Estimated by a model fitted to DFT

ML-HSE06 run on Hf0.5Zr0.5O2 in hafnia's polar orthorhombic form, with Hf and Zr in alternate (001) planes, substitutional Sc on the Zr site in the first coordination shell of one Sc atom in place of a host Hf atom finished: neutral complex dissociation energy = 0.86 eV
surrogate HSE06 run on monoclinic HfO2, Ag on the Hf site next to an O interstitial finished: pair binding energy (Ag_Hf(-2) + O_i(0) → Ag_Hf–O_i(-2)) = 0.79 eV
ML-estimated HSE06 run on wurtzite ZnO, nearest-neighbour pair of one Cu atom in an interstitial position and interstitial H finished: reaction energy gain for Cu_i(+1) + H_i(+1) → Cu_i–H_i(+2) = -0.3 eV
ML-HSE06 run on zinc-blende SiC, nearest-neighbor pair of sulfur on the silicon site and fluorine on the carbon site finished: binding energy (attraction positive) for F_C(+1) + S_Si(0) + e⁻ → F_C–S_Si(0) = 2.46 eV